# Neural-network predictions

With ML-r2SCAN, we obtain for ZrCo6Ge4 [P-6m2] an electrical resistivity times electron MFP of 34 ×10⁻¹⁶ Ω m².

Calculations on SrHg2O2Cl2 [P4/mbm] with ML-r2SCAN yield an intensity of the strongest infrared line of 732 km/mol.